Estimates for ideal, clean interfaces

ML-predicted r²SCAN+rVV10 gives P63mc MgTe(11-20) on Cmc21 Cs2S3(010) a work of separation of 0.4 J/m².
ML-predicted r²SCAN+rVV10 gives orthorhombic Cu3Sn(021) grown on hexagonal MgB2(0001) a work of separation of 2.9 J/m².
ML-predicted r²SCAN+rVV10 predicts that tetragonal Mo3B2(201) grown on orthorhombic SiSe2(010) (remark: this method failed a lab check: work of separation) has a work of separation of 1.5 J/m².
ML-predicted r²SCAN+rVV10 gives Imma BaAg2(112) on Fm-3m K2O(110) (remark: this method failed a lab check: work of separation) a work of separation of 0.9 J/m².
ML-predicted r²SCAN+rVV10 gives Cmc21 BaMgF4(010) on Pnma PrScO3(100) a work of separation of 1 J/m².
ML-predicted r²SCAN+rVV10 predicts that I4/mcm Fe2B(211) on Pm-3m NiAl(110) has a work of separation of 3.6 J/m².
ML-predicted r²SCAN+rVV10 predicts that cubic Co(100) grown on cubic Pt(111) has a work of separation of 5.1 J/m².
ML-predicted r²SCAN+rVV10 predicts that tetragonal Ba2ZnN2(001) grown on orthorhombic KAuO2(010) has a work of separation of 0.5 J/m².
ML-predicted r²SCAN+rVV10 gives orthorhombic Y3TaO7(110) grown on rhombohedral YI3(0001) a work of separation of 0.3 J/m².
ML-predicted r²SCAN+rVV10 predicts that Pm-3m HoRh(100) on Pm-3m HfRu(100) has a work of separation of 5.1 J/m².
ML-predicted r²SCAN+rVV10 gives Pbcn Mo2C(101) on Pm-3m NbO(110) a work of separation of 3.7 J/m².
ML-predicted r²SCAN+rVV10 gives orthorhombic CuSbS2(001) grown on tetragonal PtS(110) a work of separation of 1 J/m².
ML-predicted r²SCAN+rVV10 predicts that the rutile-structured GeO2(101)–Ru(0001) interface (remark: this method failed a lab check: a work of adhesion's change between two substrates) has a work of separation of 2.1 J/m².
ML-predicted r²SCAN+rVV10 gives rhombohedral KHoS2(10-11) grown on rhombohedral KLaO2(10-14) a work of separation of 0.5 J/m².
ML-predicted r²SCAN+rVV10 gives cubic PrCd(100) grown on trigonal CaI2(0001) (remark: this method failed a lab check: work of separation) a work of separation of 0.3 J/m².
ML-predicted r²SCAN+rVV10 predicts that Im-3m Fe(110) on Pnnm FeAs2(010) (remark: this method failed a lab check: work of separation) has a work of separation of 2.7 J/m².